Machine-learning estimates, not calculations

## CoAl(111) deposited on RuAs$_2$(010)
ML-predicted r2SCAN+rVV10 results
remark: this method failed a lab check: work of separation
work of separation: 2.9 J/m²

## PtSi(011) deposited on InGaN$_2$(010) [wurtzite (10-10)]
ML-predicted r2SCAN+rVV10 results
remark: this method failed a lab check: work of separation
work of separation: 3.4 J/m²

## MoSi$_2$(001) deposited on Bi$_{12}$SiO$_{20}$(100)
ML-predicted r2SCAN+rVV10 results
remark: this method failed a lab check: work of separation
work of separation: 1.7 J/m²

## Mg(0001)/ThO$_2$(111)
ML-predicted r2SCAN+rVV10 results
remark: this method failed a lab check: a work of adhesion's change between two substrates
work of separation: 0.5 J/m²

## HoTl(110) deposited on MgF$_2$(110)
ML-predicted r2SCAN+rVV10 results
remark: this method failed a lab check: work of separation
work of separation: 0.9 J/m²

## YPt$_3$(100) deposited on ScRh$_3$(111)
ML-predicted r2SCAN+rVV10 results
work of separation: 4.2 J/m²

## PrHg(110) deposited on TaRu(110)
ML-predicted r2SCAN+rVV10 results
work of separation: 2.8 J/m²

## I4/mmm Pa(110) on Fm-3m ThGe(100)
ML-predicted r2SCAN+rVV10 results
work of separation: 2.4 J/m²